Estimates for ideal, clean interfaces

trigonal Ta2N(11-2-1)/tetragonal FePd(101)
functional: ML-estimated r²SCAN+rVV10
work per unit area to separate the interface into two free surfaces: 3.68 J/m2

trigonal Zr5Te6(11-20)/cubic LaPb3(100)
functional: ML-estimated r²SCAN+rVV10
work per unit area to separate the interface into two free surfaces: 1.56 J/m2

tetragonal Ta3B2(110)/hexagonal Nb3S4(11-20)
functional: ML-estimated r²SCAN+rVV10
work per unit area to separate the interface into two free surfaces: 3.14 J/m2

cubic YSe(100)/tetragonal Ba2CaWO6(112)
functional: ML-estimated r²SCAN+rVV10
remark: this method failed a lab check: work of separation
work per unit area to separate the interface into two free surfaces: 1.29 J/m2